Estimated by a model fitted to DFT

Compound  Space group  Case  Theory  Remark  Result
α-quartz GeO2  P3121  scandium in place of one germanium atom next to an extra, interstitial copper atom  ML-HSE06  -  neutral complex dissociation energy 4.78 eV
monoclinic ZrO2  -  Ti substituting for Zr directly beside one Sn atom in place of a host Zr atom  ML-estimated HSE06  shallow levels aren't counted  E(-1/-3) − E_VBM 4.29 eV
α-quartz SiO2  -  complex of an extra, interstitial beryllium atom and a potassium atom at an interstitial site  ML-predicted HSE06  -  reaction energy gain for Be_i(0) + K_i(-1) → Be_i–K_i(-1) 0.64 eV
HfSiO4  -  Se on interstitial sites, q = +6, zircon-type  ML-r2SCAN  -  kinetic barrier to long-range diffusion 2.1 eV